Estimates, from a fitted model

Each compound, then its ML-estimated bulk modulus [gigapascals]
HCr(GeO3)2 (C2/c, #15) = 90
LiHf2(AsO4)3 = 91
Be2(NO3)(OF)·F2O = 18.7
Fe1.992Sb0.0041Bi0.0005O3 = 216
Nb2PbS6 = 50
Mn0.28Fe0.72O = 145
BeAg3Cl5 = 25.9
AgF9K2MgZn2 = 65
F-43m HgSe0.44S0.56 = 59
LaTi0.9Zr0.1O3 = 149
Mn(BrO3)2 = 21.5
PrBi8.4Ga3.6Os4 = 89
Mn0.703Fe0.247Cu0.0485O0.0015 = 119
LiGdSiNiO5 = 137
Mn3Ni20As6 = 163
Ga3Se4 = 43.6
GdAgSe2H2O9 = 59
CoSi0.4NiP0.6 = 201
Mo3Sb4.72Te2.28 = 105
Ba3NaCaFeF12 = 59
PtCuSb = 141
SrMg(CO3)2 = 83
SrP2H4O8 = 44.7
Nb2SO8 = 61
TmInIr (P-62m, #189) = 122
In0.92Sr0.08 = 39.4
LaAl0.8Ga0.2O3 (R-3c, #167) = 181
HfSb0.893O0.047 = 114
Ni3As = 177
KZr3C6N6 = 43.1
Nb1.65Ru0.35 = 203
RbNa2(OH)3 = 24.2